Throughout this document, values are a machine-learned model's estimates of what the named functional would produce, not calculations or measurements. Some random noise has been added.

If you need the pairwise binding energy for Sc at an interstitial site captured by a vacant Se site in bulk 2H-WSe2 (remark: all defects neutral), ML-HSE06 gives 1.92 eV.
The ML-HSE06 data give the defect-pair binding energy (all species neutral, positive for attraction) for a defect pair in ZrO2 (P21/c) with the Cr_i defect next to La substituting for Zr as 4.85 eV.
The value we adopt for the ML-r2SCAN relaxed adhesion energy (work per area to split the interface, minimized over which surface keeps the impurity) of the Ti(0001)-on-VSi-ended V3Si(001) (A15 structure) interface carrying O at 0.60 monolayer coverage (remark: not checked against measurements) is 2.50 J/m².
The entry for substitutional Ge on the Si site at the interface that Si(110) forms with SrGe (remark: an idealized interface) records the ML-r2SCAN segregation energy (minimum dopant energy over interface sites minus its energy within the semiconductor) as -0.3 eV.
If ML-r2SCAN is used for Bi at a site normally held by Ge at the interface between IrGe and Ge(110) (remark: an idealized interface), the resulting best-site segregation energy (interface minus semiconductor interior) is about -1.1 eV.
Our ML-r2SCAN estimate of the relaxed adhesion energy (work per area to split the interface, minimized over which surface keeps the impurity) for the Ni(001)-on-SiC(110) (zinc blende structure) interface carrying 1/4 ML of Mg (remark: not checked against measurements) is 2.8 J/m².
Checked the ML-r2SCAN+rVV10 work of separation (relaxed, with the impurity staying on whichever surface gives the lower energy) for a film of Ru(0001) on ZrC(110) (rock salt structure) with a sheet density of 6.4e14 F atoms per cm² at the interface (remark: this method has passed no lab check, and failed one on pairs that react) and got 1.4 J/m².
Our ML-r2SCAN estimate of the relaxed work of separation (impurity left on the energetically preferred surface) for Pd2Si(11-21) (Fe2P structure) covered first with C at 7.5 atoms per nm² and then with Cr(110) (remark: not checked against measurements) is 1.9 J/m2.
For the binding energy (energy released when two neutral defects form a neutral pair) of Si containing Sc on the Si sublattice and Ga occupying one Si site as nearest neighbours, ML-HSE06 yields 0.58 eV.
Within the ML-r2SCAN approximation, the work of adhesion (energy per area to part the interface into relaxed surfaces, leaving the impurity where the energy is lower) for Ir(111) bonded to rock salt-type TiN(110) with N impurities at 5.5e14 cm⁻² in between (remark: not checked against measurements) takes the value about 2.3 J/m².
Result for a single Cr interstitial at the Ge(110) face beneath a layer of Ru2Si (Co2Si type) (remark: an idealized interface), ML-r2SCAN level, dopant segregation energy (positive if the dopant prefers the semiconductor interior to every interface site): -3.2 eV.
Going by ML-HSE06, the pairing energy (isolated neutral defects minus neutral pair, positive if bound) for Fe at a site normally held by Al and the V_O defect in adjacent positions in the α-Al2O3 lattice should be about 1.58 eV.
For P at a site normally held by Ge where Os meets Ge(111) (remark: an idealized interface), the dopant segregation energy at the ML-r2SCAN level of theory is about -1.5 eV.
